Estimated by a model fitted to DFT

According to estimated HSE06, interstitially diffusing Si in the +2 charge state in Ge (Fd-3m) (diamond-cubic) has a migration energy of 1.09 eV.